Machine-learning estimates, not calculations

Pbam Ti9Se2(010) on Fm-3m KI(100)
functional: ML-r²SCAN+rVV10
remark: this method failed a lab check: work of separation
separation work: 0.53 J/m²

P63/mmc AlTi4N3(0001) on Fm-3m Pd(111)
functional: ML-r²SCAN+rVV10
separation work: 5.67 J/m²